Calculated results with some random noise added

Calculations on the (F_{O} + W_{In}) complex in InGaZnO4 [P2/m, monoclinic] (ordered alloy) with approximate HSE06 (remark: F_O–W_In(+4) may not be converged; W_In(+3) may not be converged) yield a binding energy (positive if they attract) (Fermi level at the valence band's top) of -1.07 eV.
Calculations on the (C_{B} + Mg_{B}) complex in zinc-blende BN with approximate HSE06 yield a binding energy (positive if they attract) (Fermi level at the valence band's top) of -0.15 eV.
With approximate HSE06, we obtain for the (C_{As} + Si_{As}) complex in c-BAs a binding energy (positive if they attract) (C_As(-1) + Si_As(-1) → C_As–Si_As(-2)) of -0.64 eV.
Calculations on Lu on Hf's site next to Sc on Hf's site in monoclinic HfO2 [P21/c] with approximate HSE06 (remark: the host may rearrange around Lu_Hf–Sc_Hf(+1); the host may rearrange around Sc_Hf(+1)) yield a binding energy (positive if they attract) (Lu_Hf(0) + Sc_Hf(+1) → Lu_Hf–Sc_Hf(+1)) of 0.82 eV.